Learned estimates of DFT results for known or invented materials.

When a neutral Se vacancy in Cd5S4Se (I-4) (Se-rich) is calculated with ML-r2SCAN+rVV10, the formation energy E_f is 3.06 eV.